These calculated values have been blurred a little, so none is exact

| Formula | Symmetry | Case | Functional | Result |
|---|---|---|---|---|
| sapphire (Al2O3) | - | carbon on the aluminum site | approximate HSE06 | transition level above valence band (+3/+2) 0.11 eV |
| diamond cubic Si | Fd-3m | N on Si's site next to S on Si's site | approximate HSE06 | Fermi-level-dependent binding energy at mid-gap 2.73 eV |